- Co₂DyP₂: ML-estimated melting point T_m ~ 1739 K
One useful number: Mo₀.₀₉Ru₀.₉₁ has an ML-estimated melting point of 2100 K.
Cd3Ir2 has an ML-estimated melting point that is 1400 kelvins.
The ML-estimated fusion temperature exhibited by SiSe is 1369 kelvins.